ML-r²SCAN+rVV10 predicts that the (001) surface of AgHgSe (space group C2/m) has a VBM depth below vacuum of 5.40 eV.

ML-r2SCAN predicts that Fe3GaO6(110) (space group #36) has a VBM depth below vacuum of 6.27 eV.

ML-r²SCAN+rVV10 gives K2LiAlBi2(021) (space group #72) a VBM depth below vacuum of 3.37 eV.

ML-r²SCAN+U gives Gd3Y13O24(20-1) (space group #5) a VBM depth below vacuum of 5.60 eV.

ML-r2SCAN gives Hf2SnN4(101) (space group #74) a VBM depth below vacuum of 4.51 eV.

ML-r2SCAN predicts that MgAs2O4(100) (space group #57) has a VBM depth below vacuum of 6.04 eV.

ML-r2SCAN predicts that La2Au2Ti3Se10(100) (space group #64) has a VBM depth below vacuum of 5.51 eV.

ML-r2SCAN gives BiSbO3(110) (space group #33) a VBM depth below vacuum of 5.38 eV.